Machine-learning estimates, not calculations

Q: What does ML-r2SCAN give for Pt migration by the interstitial mechanism in CaF2 in Fm-3m (fluorite-type, charge 0)?
A: The migration barrier is 1.09 eV.

Q: What does ML-r2SCAN give for interstitial bromine diffusion in wurtzite beryllium oxide (singly positive)?
A: The migration barrier is 1.91 eV.